Estimates, from a fitted model

FeTeO4's room-temperature ML-estimated maximum zone-centre phonon frequency is 817 cm⁻¹.